Learned estimates of DFT results for possibly hypothetical materials (not calculations)

C<sub>4</sub>H<sub>4</sub>Li<sub>2</sub>O<sub>6</sub> in C222<sub>1</sub>, V<sub>C</sub>, growth conditions giving the lowest defect formation energy; ML-r2SCAN with HSE06 band edges (remark: further charges may be stable); defect formation energy with E<sub>F</sub> halfway between the VBM and CBM 2.06 eV